Estimated by a model fitted to DFT

Calculations on migration of the S interstitial in zinc-blende CdTe (doubly positive) with ML-predicted r2SCAN yield a migration barrier of 0.64 eV. Calculations on migration of the Fe interstitial in α-quartz SiO2 (triply positive) with ML-predicted r2SCAN yield a migration barrier of 0.25 eV. With ML-predicted HSE06, we obtain for Cr migration by the interstitial mechanism in TiO2 (space group I41/amd) (anatase, charge +2) a migration barrier of 1.1 eV. Calculations on Mn migration by the interstitial mechanism in HfO2 (space group P21/c) (monoclinic, charge 0) with estimated r2SCAN yield a migration barrier of 2.64 eV. Calculations on migration of the Br interstitial in garnet Al5Y3O12 (singly negative) with ML-estimated r2SCAN yield a migration barrier of 1.06 eV. Calculations on migration of the vanadium interstitial in diamond-cubic C (triply positive) with ML-r2SCAN yield a migration barrier of 2.5 eV. Calculations on diffusion of the Sb_Nb-V_Nb complex in bcc Nb with estimated r2SCAN yield a migration barrier of 1.1 eV. With estimated r2SCAN, we obtain for migration of the Fe interstitial in ordered ferroelectric Hf0.5Zr0.5O2 (doubly positive) a migration barrier of 2.45 eV. With ML-predicted r2SCAN, we obtain for diffusion of the Co_Si-V_Si complex in 4H-SiC (net charge 0) a migration barrier of 4.12 eV. Calculations on migration of the N interstitial in rutile GeO2 (triply positive) with surrogate r2SCAN yield a migration barrier of 1.47 eV. With ML-predicted HSE06, we obtain for migration of the Cr interstitial in bulk 2H-WS2 (singly positive) a migration barrier of 0.93 eV. With estimated HSE06, we obtain for Pt migration by the interstitial mechanism in Cu2O (space group Pn-3m) (cuprite, charge +1) a migration barrier of 0.83 eV.